Q: What does ML-DFT-r2SCAN give for LaNi5Sn2 in Immm?
A: The rigidity modulus is 39.8 GPa.